Estimated by a model fitted to DFT

[ML-r2SCAN+rVV10] tetragonal MnIr(101) deposited on orthorhombic AlInN2(100) [wurtzite (11-20)] (remark: this method failed a lab check: work of separation): work of separation = 2.52 J/m²
[ML-r2SCAN+rVV10] Fm-3m Au(100) on Fm-3m TaC(100): work of separation = 1.9 J/m²
[ML-r2SCAN+rVV10] body-centered cubic Li(100) deposited on cubic NbRuSb(110) (remark: this method failed a lab check: work of separation): work of separation = 1.97 J/m²
[ML-r2SCAN+rVV10] orthorhombic Cu3Sn(001) deposited on hexagonal AlN(0001)A (remark: this method failed a lab check: work of separation): work of separation = 2.14 J/m²
[ML-r2SCAN+rVV10] tetragonal TaP(101) deposited on FeSi-type PdGa(111): work of separation = 3.08 J/m²
[ML-r2SCAN+rVV10] Pm-3m CsPbF3(100) on I41/amd TbAsO4(110): work of separation = 0.76 J/m²
[ML-r2SCAN+rVV10] tetragonal MnGa(001) deposited on orthorhombic Cr3C2(001): work of separation = 5 J/m²
[ML-r2SCAN+rVV10] face-centered cubic Au(110) deposited on tetragonal ZrAl3(001): work of separation = 3.09 J/m²